Machine-learning estimates for materials that may not exist (not simulated directly)

## Cr2AgAs3Se6 [P-1], As and Se on each other's sites, charge: 0
ML-r2SCAN results
energy cost of swapping two nearby atoms: 0.71 eV

## Pt(111) [Fm-3m]/Zn2SiO4(11-20) [R-3] interface
ML-r2SCAN+rVV10 with HSE06 band edges results
remark: this method failed a lab check
Ec − EF at the interface: 2.27 eV